Values estimated by a neural network for materials that may not exist (not calculations)

Fm-3m TiN(100) on F-43m CuCl(100) was studied in ML-r2SCAN+rVV10 (remark: this method failed a lab check), where its work of separation per unit area equals 0.97 J/m2.
Within ML-r2SCAN+rVV10, Cu(111) bonded to berlinite-type GaPO₄(011̄2) (remark: this method failed a lab check) is found to have an interface separation energy of 0.87 J/m2.
AgFeSe₄ (#13) was studied in ML-r²SCAN, where its estimated band-gap energy equals 0.00 eV.
rhombohedral Ca₂PI(0001) on top of orthorhombic Ag₂SO₄(001), lattice match 2 was studied in ML-r2SCAN+rVV10 with HSE06 band edges, where its Ev(Ca₂PI) - Ev(Ag₂SO₄) equals 1.25 eV.
Within an ML model of the study of adsorption in HSE06+D4 (starting from r2SCAN+rVV10's structures), a (0001)-oriented surface of Ti₅Nb₁₆Ge₃Ru₁₈ (#166) is found to have a ΔE_H* (HSE06+D4) of -0.85 eV.
Within ML-r2SCAN+rVV10, a-Si-Y-Ti-O (cation ratio Si:Y:Ti = 63:21:16) (remark: a learned potential made the glass) is found to have a Young's modulus of 78 GPa.
Within ML-r²SCAN, Nd₂Mo₂Pd₄Pt₁₁Rh₂ (#25) is found to have an intrinsic resistivity at 300 K of 43.3 μΩ·cm.
the Ba₀.₅Sr₀.₅TiO₃/K₀.₅Na₀.₅TaO₃ heterojunction on a (001) SrTiO₃ substrate was studied in an ML model of a dielectric-dependent hybrid with spin–orbit coupling (remark: this method failed a lab check), where its Ev(Ba₀.₅Sr₀.₅TiO₃) - Ev(K₀.₅Na₀.₅TaO₃) equals 0.55 eV.
Within ML-HSE06 on a learned potential's paths, V_Pt migration in Pt₃As₂Se₉ (#157) (ion charge: 2, path: the easiest) is found to have a migration energy barrier of 2.04 eV.
Hf on GaAs(001) was studied in ML-r²SCAN, where its γ_int equals -0.71 J/m2.
Sc₄MgRu₂Cu (#166) was studied in ML-r²SCAN, where its B0 equals 107 GPa.
Within ML-r²SCAN, In₂BiTe (#139) is found to have a ħω_p of 6.22 eV.
Within ML-r²SCAN, LiZnTaO4 (P21) is found to have a low-frequency dielectric constant of 16.4.
The (101) surface of Ba4SbAsO (I4mm) was studied in ML-r2SCAN+rVV10, where its surface energy equals 0.63 J/m2.
Within ML-r2SCAN+rVV10 with HSE06 band edges, trigonal MgI₂(0001) on top of orthorhombic SrSi₆N₈(100) is found to have an Ev(MgI₂) - Ev(SrSi₆N₈) of 0.39 eV.
a Ni₃Al/Ge(111) stack was studied in ML-r²SCAN, where its γ_int equals 0.67 J/m2.
Within ML-r2SCAN+rVV10, Ni(001) on WC-ended W2C(110) (ζ-Fe2N structure) (remark: this method failed a lab check) is found to have an interface separation energy of 4.61 J/m2.
Within ML-r2SCAN+rVV10 with HSE06 band edges, V(110) bonded to monazite-type LaPO₄(010) is found to have an n-type Schottky barrier height of 2.82 eV.
a-Al-La-Ta-Si-O (cation ratio Al:La:Ta:Si = 52:31:12:5) was studied in an ML model of a learned potential, where its volumetric mass density equals 4.91 g/cc.
Within ML-r2SCAN on a learned potential's paths, Co hopping between interstitial positions in Mn₂Co₅GaB₂ (#127) (path: the easiest) is found to have a migration energy barrier of 0.52 eV.
Within ML-r2SCAN+rVV10, rhombohedral CsGeI₃(112̄0) covered by cubic CaSe(100) (remark: this method failed a lab check) is found to have a work of separation per unit area of 0.22 J/m2.
SrSnO3/BiLuO3 on SrTiO3(001) was studied in an ML model of a dielectric-dependent hybrid with spin–orbit coupling (remark: this method failed a lab check), where its Ec(BiLuO₃) - Ec(SrSnO₃) equals 0.87 eV.
Mg5CrIn3Co12Ag3Se30 (F-43m) was studied in ML-r²SCAN (remark: without LO-TO splitting), where its highest-frequency Γ mode without LO–TO splitting equals 308 1/cm.
a Pt₃Pb/AlGaSb₂(110) stack was studied in ML-r²SCAN, where its γ_int equals -1.23 J/m2.